{"compound": "U2Pt2In", "space_group": "P4/mbm", "method": "ML-r2SCAN", "largest atomic moment [μB]": 2.13}
{"compound": "C18H22Br2O10", "space_group": "P-1", "method": "ML-r2SCAN+SOC", "r2SCAN gap with the coupling [eV]": 3.22}
{"compound": "Mg2Rh5Cu", "space_group": "Pmmn", "method": "ML-r2SCAN", "interband ε2 (0.5 eV)": 118}
{"compound": "ZnIn2Te3S", "space_group": "P1", "method": "ML-r2SCAN+rVV10", "zero point energy [meV/atom]": 24.6}
{"compound": "TiNb3Tc4B12", "space_group": "I-4m2", "method": "ML-r2SCAN", "permittivity at 633 nm (ε1)": -1.1}
{"compound": "Gd5Co2Ge2", "space_group": "P-421m", "method": "ML-r2SCAN", "resistivity times mean free path [×10⁻¹⁶ Ω m²]": 48.9}
{"compound": "Co2SnAu2Se7", "space_group": "I-4", "method": "ML-r2SCAN", "interband ε2 (0.5 eV)": 17.1}
{"compound": "Ge4MoS7", "space_group": "Cm", "method": "ML-r2SCAN+rVV10 shifted to the HSE06 gap", "onset of direct absorption at 10 per μm [eV]": 1.80}
{"compound": "YPtZn", "space_group": "Pnma", "method": "ML-r2SCAN", "resistivity times mean free path [×10⁻¹⁶ Ω m²]": 15.9}
{"compound": "BaSrZn2In2", "space_group": "P-3m1", "method": "ML-r2SCAN", "colour CIELAB (L*)": 78.2}
{"compound": "Sr2Co3AlSi4", "space_group": "P-4m2", "method": "ML-r2SCAN", "transverse sound speed [km/s]": 3.54}
{"compound": "Na2Pb(OH)6", "space_group": "R-3", "method": "ML-r2SCAN", "total infrared intensity [km/mol]": 8953}
{"compound": "Li4GaRu3O11", "space_group": "I-4", "method": "ML-r2SCAN shifted to the HSE06 gap", "refractive index at 589 nm (along c)": 3.55}
{"compound": "AgYGeS4", "space_group": "I-4", "method": "ML-r2SCAN+rVV10 shifted to the HSE06 gap", "refractive index at 589 nm (along c)": 2.51}
{"compound": "C14H18MgO6", "space_group": "P21/c", "method": "ML-r2SCAN+rVV10 shifted to the HSE06 gap", "estimated onset above band gap [eV]": 0.045}
{"compound": "TiZr3O8", "space_group": "P1", "method": "ML-r2SCAN", "hole Frohlich coupling": 3.6}
{"compound": "Tl3HgBe2F9", "space_group": "P-1", "method": "ML-r2SCAN+SOC", "r2SCAN gap with the coupling [eV]": 3.45}
{"compound": "TiN(001) on SrMoO3(110) (cubic perovskite structure)", "method": "ML-r2SCAN+rVV10", "remark": "this method failed a lab check", "contact angle [degrees]": 93}
{"compound": "Li2NbP7N14", "space_group": "P21", "method": "ML-r2SCAN", "mean phonon frequency [cm-1]": 596}
{"compound": "Rb2Mn3Se4", "space_group": "Ibam", "method": "ML-r2SCAN+rVV10", "elastic constant (C66) [GPa]": 16.0}
{"compound": "Rb4Ti3FeO9", "space_group": "Cmcm", "method": "ML-r2SCAN+SOC", "conduction spin splitting [meV]": 0.0}
{"compound": "CoAlCrO4", "space_group": "Imma", "method": "ML-r2SCAN+U shifted to the HSE06 gap", "onset of direct absorption at 1 per μm [eV]": 4.20}
{"compound": "C11H17NO9Zn", "space_group": "P1", "method": "ML-r2SCAN", "highest polar longitudinal frequency [cm-1]": 3567}
{"compound": "BeCdGe2As4", "space_group": "I-4", "method": "ML-r2SCAN", "Young's modulus [GPa]": 103}